{"compound": "melt-quenched amorphous As7Nb16Se8Te69", "method": "an ML model of a learned potential", "density (d) [g/cm³]": 5.37}
{"compound": "Sn2GeF8", "space_group": "C2/m", "method": "ML-r²SCAN+rVV10", "formation energy from the elements [eV/atom]": -2.56}